monolayer MoSi<sub>2</sub>N<sub>4</sub>/TaS<sub>2</sub>; ML-r2SCAN+rVV10; unrelaxed interfacial cleavage energy: 0.32 J/m^2
HgAl<sub>2</sub>Te<sub>3</sub>S (space group P1); ML-r2SCAN+rVV10; formation enthalpy: -0.56 eV atom⁻¹
IrP (iridium monophosphide) (space group Pnma), Ir–P exchange defect, charge: 0; ML-r2SCAN; close anti-site pair energy: 3.25 eV
Sc3Cu2PbO8 (space group P-1); ML-r2SCAN; m<sub>e</sub>*: 4.2 mₑ
C<sub>2</sub>H<sub>8</sub>I<sub>3</sub>CuNO (space group P-1); ML-HSE06; estimated E<sub>gap</sub>: 2.18 eV
GaAs (110) [F-43m] deposited on Ag<sub>2</sub>O (110) [Pn-3m]; ML-r2SCAN+rVV10 (remark: this method failed a lab check); work per unit area to separate the interface into two free surfaces: 1.35 J/m^2
interface of Mg<sub>0.875</sub>Hg<sub>0.125</sub>S with Hg<sub>0.5625</sub>Zn<sub>0.4375</sub>S<sub>0.8125</sub>Te<sub>0.1875</sub> grown on GaAs(001); ML-HSE06 with spin–orbit coupling (remark: this method failed a lab check); conduction band step from Hg<sub>0.125</sub>Mg<sub>0.875</sub>S to Hg<sub>0.5625</sub>Zn<sub>0.4375</sub>S<sub>0.8125</sub>Te<sub>0.1875</sub>: -1.09 eV
interface of GaAs with In<sub>0.625</sub>Al<sub>0.25</sub>Ga<sub>0.125</sub>As<sub>0.5625</sub>Sb<sub>0.4375</sub> grown on GaAs(110); ML-HSE06 with spin–orbit coupling (remark: this method failed a lab check); conduction band step from GaAs to In<sub>0.625</sub>Al<sub>0.25</sub>Ga<sub>0.125</sub>As<sub>0.5625</sub>Sb<sub>0.4375</sub>: -0.21 eV
V (110)/WO<sub>3</sub> (001) (monoclinic tungsten trioxide type) interface; ML-r2SCAN+rVV10 with HSE06 band edges; barrier height Φ<sub>Bn</sub>: -0.01 eV
Pnma Co2Si(100) on Pnnm RuSb2(010); ML-r2SCAN+rVV10 (remark: this method failed a lab check); work per unit area to separate the interface into two free surfaces: 2.92 J/m^2
La<sub>2</sub>O<sub>2</sub>Te (102) [I4/mmm]/Si (110) [Fd-3m] interface, fit 3; ML-r2SCAN+rVV10 with HSE06 band edges; valence band step from Si to La<sub>2</sub>O<sub>2</sub>Te: -0.29 eV
Re<sub>3</sub>Os/Al<sub>2</sub>O<sub>3</sub> gate stack; ML-r2SCAN (remark: a learned potential made the glass; this method failed a lab check); EWF: 4.38 eV
C<sub>16</sub>H<sub>20</sub>CoN<sub>14</sub> (space group P-1); ML-r2SCAN+rVV10; estimated E<sub>gap</sub>: 1.62 eV
Rh<sub>2</sub>O<sub>3</sub> (100) [Pbcn]/BaTiO<sub>3</sub> (100) [Amm2] interface; ML-r2SCAN+rVV10 with HSE06 band edges; valence band step from BaTiO<sub>3</sub> to Rh<sub>2</sub>O<sub>3</sub>: 1.27 eV
a-InLaSiSe (atomic ratio In:La:Si:Se = 34:29:21:16); ML-r2SCAN+rVV10 (remark: a learned potential made the glass); mass per unit volume: 5.96 g/cm³
ZnV2O4 (space group I41/a); ML-r2SCAN+U and HSE06; static dielectric constant κ: 11.3